Neural-network predictions for known or invented materials (not calculations):

ML-DFT-r2SCAN run on In2MgSn (Cmmm, #65) finished: hydrostatic bulk modulus = 45 GPa
ML-DFT-r2SCAN run on Ga3Hf2NiScZr2 (Amm2, #38) finished: hydrostatic bulk modulus = 119 GPa
ML-DFT-r2SCAN run on Al4Ca3Ir4 (I-43m, #217) finished: hydrostatic bulk modulus = 116 GPa
ML-DFT-r2SCAN run on Sc3Bi4 (P-1) finished: hydrostatic bulk modulus = 53 GPa